{"formula": "BaAlTaO5", "sg": "C2/c", "xc": "ML-DFT (r2SCAN)", "electron effective mass [m_0]": 1.4}
{"formula": "LaSbS3", "sg": "Pna21", "case": "S on Sb's site", "xc": "ML-r2SCAN with HSE06 band edges", "remark": "further charges may be stable", "(+/0) thermodynamic transition level above the valence band edge [eV]": 0.5}
{"formula": "K0.5Na0.5SbO3–SrHfO3 heterointerface, pseudomorphic on Ba0.5Pb0.5Zr0.5Ti0.5O3(001)", "xc": "an ML model of a dielectric-dependent hybrid with spin–orbit coupling", "remark": "this method failed a lab check", "valence band offset ΔE_v (positive if lower in SrHfO3) [eV]": 0.0}
{"formula": "amorphous Sc0.54Si0.38La0.08O1.69", "xc": "ML-DFT (r2SCAN)", "remark": "a learned potential made the glass", "predicted band gap E_g including band-tail states [eV]": 4.3}
{"formula": "β-Al0.75In0.25GaO3–β-Al1.25In0.25Ga0.5O3 heterointerface, pseudomorphic on β-Ga2O3(010)", "xc": "an ML model of a dielectric-dependent hybrid with spin–orbit coupling", "remark": "this method failed a lab check", "valence band offset ΔE_v (positive if lower in β-Al1.25In0.25Ga0.5O3) [eV]": 0.2}
{"formula": "α-In2Se3 monolayer (octahedral In down) contacted by VN(100)", "xc": "ML-r2SCAN+rVV10", "unrelaxed interfacial cleavage energy [J m⁻²]": 0.8}
{"formula": "rhodium monoboride (RhB)", "sg": "P63/mmc, no. 194", "xc": "ML-DFT (r2SCAN)", "room-temperature resistivity [μΩ-cm]": 7}
{"formula": "amorphous W75Mo25 oxide", "xc": "ML-r2SCAN+rVV10", "remark": "a learned potential made the glass", "density [g/cc]": 5.2}
{"formula": "Tm3Pt2Ga9", "sg": "Immm, no. 71", "xc": "ML-DFT (r2SCAN)", "remark": "4f levels left out", "predicted energy band gap [eV]": 0.0}
{"formula": "monolayer MoSSe (S side down) on graphite", "xc": "ML-r2SCAN+rVV10 with HSE06 band edges", "remark": "this method failed a lab check", "Schottky barrier height for electrons [eV]": 0.2}
{"formula": "GaAs0.625P0.375/In0.625Al0.375As on GaAs(110)", "xc": "ML-HSE06 with spin–orbit coupling", "remark": "this method failed a lab check", "conduction band offset ΔE_c (positive if lower in GaAs0.625P0.375) [eV]": -0.2}
{"formula": "Sc3Bi7", "sg": "Immm, no. 71", "xc": "ML-r2SCAN+rVV10", "ħω_p [eV]": 4.0}
{"formula": "β-Al0.75Ga1.25O3/β-Al0.25In0.5Ga1.25O3 on β-Ga2O3(001)", "xc": "an ML model of a dielectric-dependent hybrid with spin–orbit coupling", "remark": "this method failed a lab check", "conduction band offset ΔE_c (positive if lower in β-Al0.75Ga1.25O3) [eV]": -0.8}
{"formula": "RbTlAgCl3", "sg": "P21/m, no. 11", "xc": "ML-r2SCAN+U+rVV10", "predicted energy band gap [eV]": 3.0}
{"formula": "largely disordered LaRu on amorphous Al2O3", "xc": "ML-DFT (r2SCAN)", "remark": "a learned potential made the glass; this method failed a lab check", "WF_eff [eV]": 3.2}
{"formula": "BaZrO3–PbSnO3 heterointerface, pseudomorphic on SrTiO3(001)", "xc": "an ML model of a dielectric-dependent hybrid with spin–orbit coupling", "remark": "this method failed a lab check", "conduction band offset ΔE_c (positive if lower in BaZrO3) [eV]": -1.2}
{"formula": "Y4ThNi2O12", "sg": "P1, no. 1", "case": "absolute temperature 300 K", "xc": "ML-r2SCAN+U", "isotope-pure lattice thermal conductivity (LTC) [W m-1 K-1]": 6}
{"formula": "β-Al0.25Ga1.75O3–β-Al1.25In0.25Ga0.5O3 heterointerface, pseudomorphic on β-Al0.5In0.25Ga1.25O3(010)", "xc": "an ML model of a dielectric-dependent hybrid with spin–orbit coupling", "remark": "this method failed a lab check", "valence band offset ΔE_v (positive if lower in β-Al1.25In0.25Ga0.5O3) [eV]": 0.2}
{"formula": "a-SiO2/(Ce,Sc)O_x/a-HfO2 (Ce:Sc = 50:50 in the interlayer)", "xc": "ML-DFT (r2SCAN)", "remark": "a learned potential made the glass; this method failed a lab check; the HfO2 is largely crystalline", "threshold voltage shift [V]": -0.38}
{"formula": "In0.8125Al0.0625Ga0.125P–In0.1875Al0.8125Sb heterointerface, pseudomorphic on GaSb(001)", "xc": "ML-HSE06 with spin–orbit coupling", "remark": "this method failed a lab check", "valence band offset ΔE_v (positive if lower in In0.1875Al0.8125Sb) [eV]": -0.5}
{"formula": "BiNi gate on a-HfO2", "xc": "ML-DFT (r2SCAN)", "remark": "a learned potential made the glass; this method failed a lab check", "WF_eff [eV]": 4.4}
{"formula": "amorphous TiZrScOxNy (Ti:Zr:Sc = 47:38:15, O:N = 72:28)", "xc": "ML-r2SCAN+rVV10", "remark": "a learned potential made the glass", "density [g/cc]": 4.7}
{"formula": "La4MoS5(130) slab", "sg": "I4/m, no. 87", "xc": "ML-DFT (r2SCAN)", "work function Φ [eV]": 2.3}
{"formula": "ZnPtF6", "sg": "P-1, no. 2", "case": "single Zn ↔ Pt site swap, charge: 0", "xc": "ML-DFT (r2SCAN)", "ΔE for site exchange of a nearby atom pair [eV]": 2.1}